Machine-learning estimates, not calculations

[ML-predicted r2SCAN+rVV10] cubic SrN₂O₆(111)/rhombohedral Sb₂Te₂Se(0001) interface: ideal work of separation (W_sep) = 0.2 J/m^2